Learned estimates of DFT results for materials that may not exist (not calculations)

When La vacancy (v_La) diffusion in Cu1 La1 O3 (Pnma) (ion charge: 3, path: the easiest) is calculated with ML-r²SCAN+U on a learned potential's paths, the migration energy is 2.8 eV.

When a Td-MoTe2 contact to 1L GaTe is calculated with ML-r²SCAN+rVV10, the ideal work of separation (unrelaxed) is 0.2 J m⁻².

When Ba2 O2 S2 Sn1 (I4/mmm) is calculated with ML-r2SCAN meta-GGA, the hole eff. mass is 1.0 mₑ.

When Pd2ZnSb (P-6m2) is calculated with ML-r2SCAN meta-GGA, the free-carrier plasma frequency is 6.4 eV.

When As2 Mn1 Sr1 (P4/nmm) is calculated with ML-HSE06 hybrid DFT, the estimated E_g is 0.0 eV.

We ran ML-r2SCAN meta-GGA on lithium sulfide (Pnma) and found that its E_f is -1.5 eV/atom.

When a native O interstitial in Ca1 La1 O4 Y1 (Ccc2) (in the growth regime where the defect forms most readily) is calculated with ML-r²SCAN with HSE06 band edges (remark: further charges may be stable), the defect formation energy at mid-gap is 0.8 eV.

We ran ML-r2SCAN meta-GGA on Ga3 Tb5 (I4/mcm) and found that its free-carrier plasma frequency is 1.8 eV.

We ran ML-HSE06 hybrid DFT on Cs6 Rb4 S20 W15 (R3) and found that its estimated E_g is 2.0 eV.

When O4 Sb2 Sr1 (P4_2/mbc) is calculated with ML-DD-r²SCANH with spin-orbit coupling, the estimated E_g is 4.7 eV.

When a (100) slab of yttrium phosphide (Fm-3m) is calculated with ML-r2SCAN meta-GGA, the VBM depth below vacuum is 4.3 eV.

We ran an ML model of a dielectric-dependent hybrid + SOC on the NaSb0.75Ta0.25O3–CaSnO3 heterointerface on a (001) BaHf0.25Ti0.75O3 substrate (remark: this method failed a lab check) and found that its ΔE_c (second layer relative to the first layer) is 0.8 eV.

We ran ML-DD-RSH-CAM on a missing F atom in orthorhombic strontium fluoride (remark: further charges may be stable) and found that its charge-state transition level (-/0) referenced to the VBM is 9.3 eV.

We ran ML-r2SCAN meta-GGA on an isolated Mo solute atom in rhenium (P6_3/mmc) and found that its impurity solution energy relative to its pure element is -0.1 eV.

We ran ML-r2SCAN meta-GGA on amorphous Ta74N26 (remark: a learned potential made the glass) and found that its formation energy per atom is -0.4 eV/atom.

We ran ML-r²SCAN+rVV10 with HSE06 band edges on hexagonal MgTe(11-20) on a Rb2NiS2(011) [Immm] substrate and found that its ΔE_v (film relative to the substrate) is -0.7 eV.

When Pd1 Pt1 Zn1 (Cmmm) is calculated with ML-r2SCAN meta-GGA, the modulus of elasticity in shear is 60 GPa.

We ran an ML model of a dielectric-dependent hybrid + SOC on β-Al1.25Ga0.75O3/β-Al0.75In0.25GaO3 on β-Al0.5Ga1.5O3(001) (remark: this method failed a lab check) and found that its ΔE_v (first layer relative to the second layer) is -0.2 eV.

We ran ML-r²SCAN, quasi-harmonic to first order on Al10 Ir3 Mn2 Rh9 (P6_3mc) and found that its direction-averaged linear expansion coefficient α_L(300 K) computed with the r2SCAN functional is 8 ppm/°C.

When LaRh3 on an O-terminated diamond(110) substrate is calculated with ML-r2SCAN meta-GGA, the interface energy is -0.1 J m⁻².

When Cs2 F7 I5 (C2/c) is calculated with ML-r²SCAN and r²SCAN+rVV10, the electronic dielectric constant is 3.2.

We ran ML-r²SCAN+rVV10 with HSE06 band edges on the cubic TaC(100)/rhombohedral CaGa2As2(11-20) contact (remark: this method failed a lab check) and found that its E_c − E_F at the interface is 0.9 eV.

When LaGeBi3 (P21/c) is calculated with ML-r2SCAN meta-GGA, the electronic dielectric constant is 21.

We ran ML-r²SCAN with HSE06's shift on melt-quenched amorphous As13Sb18P11Se58 (remark: a learned potential made the glass; this method failed a lab check) and found that its estimated band gap energy by the Tauc method is 1.4 eV.